Estimated by a model fitted to DFT

According to surrogate r²SCAN+rVV10, Pnma PdGe(111) on Fm-3m Al(110) has an interfacial work of separation of 2.48 J/m². According to surrogate r²SCAN+rVV10, Nb3B4(001) [Immm] on hafnium disilicide (010) [Cmcm] has an interfacial work of separation of 4.27 J/m². According to surrogate r²SCAN+rVV10, P-31m Ta2N(0001) on R-3m AgScO2(0001) (remark: this method failed a lab check: work of separation) has an interfacial work of separation of 2.58 J/m². According to surrogate r²SCAN+rVV10, Sn(100) on W2B(101) (CuAl2 structure) (remark: this method has passed no lab check, and failed one on pairs that react) has an interfacial work of separation of 2.92 J/m². According to surrogate r²SCAN+rVV10, platinum monogermanide (001) [Pnma] on copper(110) [Fm-3m] has an interfacial work of separation of 2.72 J/m². At the surrogate r²SCAN+rVV10 level, lithium zinc nitride (110) [F-43m] on gallium oxide (01-12) [R-3c] shows an interfacial work of separation of 2.09 J/m². At the surrogate r²SCAN+rVV10 level, R-3m Bi4Se3(0001) on P42/mnm SnO2(101) (remark: this method failed a lab check: work of separation) shows an interfacial work of separation of 0.62 J/m². At the surrogate r²SCAN+rVV10 level, Pt2Si3(10-10) [P63/mmc] on InGaP2(100) [P-4m2] [zincblende (110)] (remark: this method failed a lab check: work of separation) shows an interfacial work of separation of 1.37 J/m². According to surrogate r²SCAN+rVV10, P42/mnm CoGa3(111) on Pnma BaSi2O5(100) (remark: this method failed a lab check: work of separation) has an interfacial work of separation of 0.66 J/m². At the surrogate r²SCAN+rVV10 level, lithium(110) in contact with silica(111) (α-cristobalite structure) (remark: this method failed a lab check: a work of adhesion's change between two substrates) shows an interfacial work of separation of 1.44 J/m². At the surrogate r²SCAN+rVV10 level, SrSn(001) [Cmcm] on RbO(001) [Immm] (remark: this method failed a lab check: work of separation) shows an interfacial work of separation of 0.27 J/m². According to surrogate r²SCAN+rVV10, titanium monoboride (001) [Pnma] on Cu2HgSiTe4(103) [I-42m] (remark: this method failed a lab check: work of separation) has an interfacial work of separation of 2.42 J/m². At the surrogate r²SCAN+rVV10 level, gold(001) in contact with bismuth oxychloride (001) (matlockite type) (remark: this method failed a lab check: a work of adhesion's change between two substrates) shows an interfacial work of separation of 0.42 J/m². According to surrogate r²SCAN+rVV10, Pm-3m ThRh3(100) on Im-3m K(100) has an interfacial work of separation of 1.41 J/m². At the surrogate r²SCAN+rVV10 level, C2/m Ni3Sn4(20-1) on C2/m In2Ge2O7(110) (remark: this method failed a lab check: work of separation) shows an interfacial work of separation of 1.11 J/m². According to surrogate r²SCAN+rVV10, Ti3InN(111) [Pm-3m] on Ti2AlN(0001) [P63/mmc] has an interfacial work of separation of 4.99 J/m². At the surrogate r²SCAN+rVV10 level, titanium ditelluride (0001) [P-3m1] on MgPd(111) [Pm-3m] shows an interfacial work of separation of 1.31 J/m². At the surrogate r²SCAN+rVV10 level, Ti3InN(100) [Pm-3m] on PtSb(10-10) [P63/mmc] shows an interfacial work of separation of 2.15 J/m². At the surrogate r²SCAN+rVV10 level, Ca(001) on Ti-ended PbTiO3(100) (tetragonal perovskite structure) (remark: this method failed a lab check: a work of adhesion's change between two substrates) shows an interfacial work of separation of 2.61 J/m². At the surrogate r²SCAN+rVV10 level, Bi2Se3O10(100) [C2/c] on silicon(100) [Fd-3m] shows an interfacial work of separation of 2.46 J/m². According to surrogate r²SCAN+rVV10, Pm-3n Mo3Ga(111) on P63/mmc Tc(0001) has an interfacial work of separation of 5.07 J/m². At the surrogate r²SCAN+rVV10 level, titanium monoxide (20-1) [C2/m] on thorium tetrachloride (001) [I41/amd] (remark: this method failed a lab check: work of separation) shows an interfacial work of separation of 0.8 J/m². According to surrogate r²SCAN+rVV10, Fm-3m TiN(100) on P6/mmm LaCu2(10-11) has an interfacial work of separation of 1.58 J/m². At the surrogate r²SCAN+rVV10 level, Fm-3m Mg2Si(111) on R-3m TlSbTe2(0001) shows an interfacial work of separation of 0.54 J/m². According to surrogate r²SCAN+rVV10, zirconium dodecaboride (111) [Fm-3m] on YNi2(111) [Fd-3m] has an interfacial work of separation of 5.24 J/m². At the surrogate r²SCAN+rVV10 level, VTc(111) [Pm-3m] on YZn(110) [Pm-3m] shows an interfacial work of separation of 3.61 J/m². According to surrogate r²SCAN+rVV10, Pa-3 PdSb2(110) on I4/mmm WSi2(001) has an interfacial work of separation of 2.2 J/m². According to surrogate r²SCAN+rVV10, Pm-3m FeRh(110) on Fm-3m SrS(100) (remark: this method failed a lab check: work of separation) has an interfacial work of separation of 1.4 J/m². At the surrogate r²SCAN+rVV10 level, R-3m Bi(01-12) on P42/mnm MgF2(100) (remark: this method failed a lab check: work of separation) shows an interfacial work of separation of 0.23 J/m². According to surrogate r²SCAN+rVV10, scandium diboride (10-11) [P6/mmm] on terbium(0001) [P63/mmc] has an interfacial work of separation of 2.89 J/m². According to surrogate r²SCAN+rVV10, Fm-3m Co2MnSi(110) on Fm-3m Rb2S(110) (remark: this method failed a lab check: work of separation) has an interfacial work of separation of 0.96 J/m². At the surrogate r²SCAN+rVV10 level, terbium arsenide (100) [Fm-3m] on silver aluminate (10-10) [P63/mmc] (remark: this method failed a lab check: work of separation) shows an interfacial work of separation of 0.97 J/m².